Estimates, from a fitted model

The standard ML-estimated melting temperature T_m of bismuth monosulfide is 902 K.
Recall that the ML-estimated melting point of CrSiS is 1400 K.
The room-temperature ML-estimated melting point for MgSc2O4 is approximately 2489 K.
Tb2N3 / ML-estimated point of fusion / 1788 K
The room-temperature ML-estimated melting temperature for Al3GdF12 is approximately 1200 kelvins.
The ML-estimated temperature of fusion of Mn3Ti, for what it's worth, is 1641 K.